Rough figures, taken from calculations and perturbed at random.

Evaluating the binding energy (positive if they attract) (Fermi level at the host's own trapped hole's level) for Zr on Ga's site next to Zr on Ga's site in beta-Ga2O3 (C2/m) with approximate HSE06 gives about -0.4 eV.
If you need the binding energy (positive if they attract) (Cl_Se(+1) + Mo_W(0) → Cl_Se–Mo_W(+1)) for the Cl-Mo pair (Cl(Se)–Mo(W)) in 2H-tungsten diselenide, approximate HSE06 gives about -0.25 eV.
Turning to the N-Sc pair (N(O)–Sc(Hf)) in ferroelectric orthorhombic hafnia (remark: the host may rearrange around N_O–Sc_Hf(+4); N_O–Sc_Hf(+4) may not be converged; the host may rearrange around N_O(+5); N_O(+5) may not be converged), the approximate PBE0 binding energy (positive if they attract) (N_O(+5) + Sc_Hf(-1) → N_O–Sc_Hf(+4)) amounts to about 1.28 eV.
The binding energy (positive if they attract) (Be_Ga(-1) + v_Ga(0) + h⁺ → Be_Ga–v_Ga(0)) obtained with approximate HSE06 for Be on Ga's site next to a vacancy of Ga in zinc-blende GaAs (F-43m) (remark: Be_Ga–v_Ga(0) can rearrange into a lower defect; the host may rearrange around Be_Ga–v_Ga(0); Be_Ga–v_Ga can rearrange into a lower defect; v_Ga can rearrange into a lower defect) is 0.50 eV.
The short answer is that the approximate HSE06 binding energy (positive if they attract) (C_O(+6) + F_O(+1) → C_O–F_O(+7)) for the C-F pair (C(O)–F(O)) in monoclinic HZO (Pc, ordered arrangement of the alloy atoms) (remark: the host may rearrange around C_O–F_O(+7); C_O–F_O(+7) may not be converged; the host may rearrange around C_O(+6); C_O(+6) may not be converged) is about -1.14 eV.
For the H-H pair (H(i)–H(i)) in sinoite (disilicon dinitride oxide), the approximate r²SCAN binding energy (positive if they attract) (H_i(+1) + H_i(+1) → H_i–H_i(+2)) is about -0.7 eV.
Entry for the N-Si pair (N(O)–Si(Hf)) in monoclinic hafnia (remark: some electrons of N_O–Si_Hf(-2) may be the host's own): approximate r²SCAN binding energy (positive if they attract) (N_O(-1) + Si_Hf(-1) → N_O–Si_Hf(-2)) = -0.3 eV.
Question: For Ge on Zr's site next to Y on Zr's site in monoclinic ZrO2 (P21/c), what is the binding energy (positive if they attract) (Fermi level at mid-gap) in approximate HSE06? Answer: 0.16 eV.
For the B-O pair (B(Ga)–O(N)) in gallium nitride, the approximate HSE06 binding energy (positive if they attract) (Fermi level at mid-gap) is about 0.5 eV.
For the Ti-Y pair (Ti(Hf)–Y(Hf)) in monoclinic hafnia, we find the approximate PBE0 binding energy (positive if they attract) (Ti_Hf(-1) + Y_Hf(-1) → Ti_Hf–Y_Hf(-2)) to be -0.3 eV.
The short answer is that the approximate HSE06 binding energy (positive if they attract) (As_Ga(+1) + As_Ga(+2) → As_Ga–As_Ga(+3)) for the As-As pair (As(Ga)–As(Ga)) in gallium arsenide is about 0.05 eV.
